Surrogate-model predictions

formula  symmetry  case  theory  remark  result
HfZrO4  Pc  vacancy of O next to interstitial Co, an ordered alloy  surrogate HSE06  -  binding energy (positive if they attract) (v_O(0) + Co_i(-1) → v_O–Co_i(-1)) 1.14 eV
diamond-cubic Ge  -  P interstitial migration, 1- charge state  ML-predicted r2SCAN  -  migration barrier 0.66 eV
beta-Ga₂O₃  -  F–Cu complex (F_O–Cu_Ga)  ML-HSE06  -  binding energy (positive if they attract) (between neutral defects) 3.51 eV
diamond cubic Si  Fd-3m  B on Si's site next to S on Si's site  surrogate HSE06  -  binding energy (positive if they attract) (B_Si(-1) + S_Si(+2) → B_Si–S_Si(+1)) 0.8 eV
wurtzite AlN  -  Na–Mo complex (Naᵢ–Mo_Al)  ML-predicted HSE06  -  binding energy (positive if they attract) (Mo_Al(+1) + Na_i(+1) → Mo_Al–Na_i(+2)) -0.33 eV
θ-Al₂O₃  -  vanadium interstitial adjacent to a Mg dopant on an Al site  ML-predicted HSE06  -  binding energy (positive if they attract) (Mg_Al(-1) + vanadium_i(0) → Mg_Al–vanadium_i(-1)) 0.32 eV
alpha-quartz GeO2  P3121  Al on Ge's site next to Cl on O's site  surrogate HSE06  -  binding energy (positive if they attract) (between neutral defects) 5.04 eV
monoclinic HfO2  P21/c  Ca on Hf's site next to interstitial Fe  ML-HSE06  -  binding energy (positive if they attract) (Ca_Hf(0) + Fe_i(+3) → Ca_Hf–Fe_i(+3)) 0.9 eV
4H-SiC  P6₃mc  N–Be complex (Nᵢ–Be_Si)  estimated HSE06  -  binding energy (positive if they attract) (Be_Si(0) + N_i(+1) → Be_Si–N_i(+1)) 3.28 eV
C-type Sc₂O₃  -  Hf–F complex (Hf_Sc–F_O)  estimated HSE06  -  binding energy (positive if they attract) (Fermi level at mid-gap) -0.36 eV
diamond (C)  -  F–vacancy complex (Fᵢ–V_C)  estimated HSE06  -  binding energy (positive if they attract) (v_C(-2) + F_i(-1) → v_C–F_i(-3)) 2.73 eV
fcc Au  -  diffusion of the K_Au-V_Au complex  ML-predicted r2SCAN  -  migration barrier 1.61 eV
zinc-blende SiGe  F-43m  Au on Si's site next to Ta on Si's site, an ordered alloy  ML-HSE06  -  binding energy (positive if they attract) (Au_Si(-1) + Ta_Si(+1) → Au_Si–Ta_Si(0)) 0.5 eV
wurtzite BeO  P6₃mc  Li–P complex (Liᵢ–P_O)  estimated HSE06  -  binding energy (positive if they attract) (Fermi level at the conduction band's bottom) 0.23 eV
monoclinic ZrO₂  P2₁/c  Cl–Cd complex (Clᵢ–Cd_Zr)  estimated HSE06  shallow levels aren't counted  transition level above valence band (-1/-2) 2.88 eV
ceria (CeO₂)  Fm3̄m  vacancy–Y complex (V_Ce–Y_Ce)  ML-HSE06  shallow levels aren't counted  transition level below conduction band (-1/-3) 1.99 eV
ZB GaAs  -  Ta–Sc complex (Ta_Ga–Sc_Ga)  ML-predicted HSE06  -  binding energy (positive if they attract) (Fermi level at mid-gap) 0.08 eV
Si₂N₂O  Cmc2₁  Sc–B complex (Sc_Si–B_Si)  surrogate HSE06  shallow levels aren't counted  transition level above valence band (0/-1) 1.28 eV
cubic BAs  -  N–C complex (N_As–C_As)  ML-estimated HSE06  -  binding energy (positive if they attract) (Fermi level at the conduction band's bottom) -0.16 eV
wurtzite GaN  -  Hf–Al complex (Hf_Ga–Al_Ga)  ML-estimated HSE06  -  binding energy (positive if they attract) (Al_Ga(0) + Hf_Ga(+1) → Al_Ga–Hf_Ga(+1)) 0.02 eV
CuAu-I ordered InGaAs2  P-4m2  Cl on As's site next to Ta on In's site, an ordered alloy  ML-predicted HSE06  -  binding energy (positive if they attract) (Fermi level at the valence band's top) -0.52 eV
zinc-blende ZnSe  -  Cr interstitial migration, 1+ charge state  surrogate HSE06  -  migration barrier 0.46 eV
bixbyite In₂O₃  -  As interstitial migration, 1- charge state  ML-estimated r2SCAN  -  migration barrier 1.55 eV
rutile SnO2  P42/mnm  F on O's site next to Mg on Sn's site  surrogate HSE06  shallow levels aren't counted  transition level above valence band (+1/0) 0.63 eV
2H-WS2  P63/mmc  Ge on W's site next to Lu on W's site  estimated HSE06  -  binding energy (positive if they attract) (Ge_W(-2) + Lu_W(-1) → Ge_W–Lu_W(-3)) -0.85 eV
zinc-blende CdTe  F-43m  Nb on Cd's site next to Nb on Cd's site  ML-estimated HSE06  -  binding energy (positive if they attract) (Nb_Cd(0) + Nb_Cd(+1) → Nb_Cd–Nb_Cd(+1)) 0.16 eV
hafnon (HfSiO₄)  -  Te–Sb complex (Te_O–Sb_Si)  ML-estimated HSE06  -  binding energy (positive if they attract) (Sb_Si(+1) + Te_O(+4) → Sb_Si–Te_O(+5)) -1.08 eV
anatase TiO₂  I4₁/amd  N–W complex (Nᵢ–W_Ti)  ML-predicted HSE06  shallow levels aren't counted  transition level above valence band (+3/+1) 2.16 eV
α-quartz SiO₂  P3₂21  N–Li complex (N_O–Li_Si)  ML-predicted HSE06  -  binding energy (positive if they attract) (Li_Si(0) + N_O(0) → Li_Si–N_O(0)) 3.64 eV
2H-WSe2  P63/mmc  Si on W's site next to a vacancy of Se  ML-estimated HSE06  -  binding energy (positive if they attract) (Si_W(-2) + v_Se(0) → Si_W–v_Se(-2)) 0.35 eV
wurtzite ZnO  -  N interstitial migration, 3- charge state  ML-r2SCAN  -  migration barrier 1.69 eV
zinc-blende GaP  -  diffusion of the Cd_Ga-V_Ga complex, 4- charge state  estimated r2SCAN  -  migration barrier 2.12 eV